Surrogate-model predictions for possibly hypothetical materials (not first-principles results)

Calculations on monolayer MoSSe (S side down) on Fe(100) with ML-r²SCAN+rVV10 with HSE06 band edges (remark: this method failed a lab check) yield an electron barrier of 0.54 eV. Calculations on Fm-3m CrN(100) on I41/amd HfSiO4(101), fit 2 with ML-r²SCAN+rVV10 (remark: this method failed a lab check) yield a work of separation of 1.41 J/m². Calculations on the (10-1) face of Co2GeTe5 in C2/m with ML-r²SCAN+rVV10 yield a work function of 4.88 eV. With ML-r²SCAN+rVV10, we obtain for SnGeTe glass (atomic ratio Sn:Ge:Te = 17:31:52) (remark: a learned potential made the glass) a formation energy of -0.01 eV/atom. With ML-r²SCAN+rVV10, we obtain for Sn–W–Al–O glass (15.5 at.% Sn, 8.8 at.% W, 7.3 at.% Al and 68.4 at.% O) (remark: a learned potential made the glass) a formation energy of -2.17 eV/atom. With ML-DFT (r2SCAN), we obtain for Ni2Ge5Ir3Pd2 in P4/mmm a predicted band gap of 0.00 eV. With ML-hybrid DFT (HSE06), we obtain for Na2W2O7 in Pnma a predicted band gap of 3.43 eV. With ML-DFT (r2SCAN), we obtain for an YTe/CdSe(10-10) stack an interface energy of -1.10 J/m².